Surrogate-model predictions for possibly hypothetical materials:

## AgBaMgNSr (P2$_1$/m)
ML-r²SCAN+rVV10 results
rms band velocity at the Fermi level: 4.01 ×10⁵ m/s

## PdRh$_3$Sc$_4$ (P4/mmm)
ML-r²SCAN results
volume-normalised absorption cross-section of a small spherical particle in water over 700–1350 nm: 6.11 μm²/μm³

## Li2IBr·2H2O (Pmm2)
ML-r²SCAN+rVV10 shifted to the HSE06 gap results
Δn(589 nm): 0.060

## palladium diantimonide (Pnnm)
ML-optB86b-vdW results
cell volume per atom: 23.3 Å³ per atom

## cubic CaO(100) deposited on tetragonal SrTiN$_2$(001), lattice match 2
ML-r²SCAN+rVV10 results
minimum interfacial distance: 2.55 Å

## Al$_2$C$_2$O$_5$(OH)$_4$ (Cc)
ML-r²SCAN+rVV10 results
c$_V$(298 K): 0.959 J/g·K

## ScAu4Sn (F-43m)
ML-r²SCAN results
v$_l$: 3.33 km s⁻¹

## BiCsO$_8$W$_2$ (P$\bar{3}$)
ML-r²SCAN results
average phonon wavenumber: 322 1/cm

## Al$_2$CCr$_2$La (Amm2)
ML-r²SCAN results
ε$_2$ at 5 eV excluding the intraband (Drude) term: 9.1

## Cu$_4$Pt$_3$Sr$_2$ (C2/m)
ML-r²SCAN results
ε$_2$ at 0.5 eV excluding the intraband (Drude) term: 44.9

## Dy6VSbO14 (P21), at 300 K
ML-r²SCAN results
anharmonic phonon linewidth as a percentage of phonon frequency (weighted by heat capacity): 3.19

## LiZnPS4 (I-4), at 300 K
ML-r²SCAN results
median speed of heat-carrying phonons: 2.56 km s⁻¹